Neural-network predictions for materials that may not exist (not simulated directly)

According to ML-r²SCAN, Al6S7 (P21/m) has an ion-clamped dielectric constant (r²SCAN) of 7.0.

According to ML-r²SCAN, the (103) surface plane of V₅SbC₂ (I4/mcm) has a surface formation energy of 2.2 J m⁻².

According to ML-r2SCAN+rVV10, R-3c aluminum fluoride (10-14) deposited on P4/nmm tungsten trioxide (001) (remark: this method failed a lab check) has an interfacial work of separation of 0.9 J m⁻².

At the ML-r²SCAN level, the (021) surface of CrNi8O7 (Cmmm) shows a workfunction of 4.2 eV.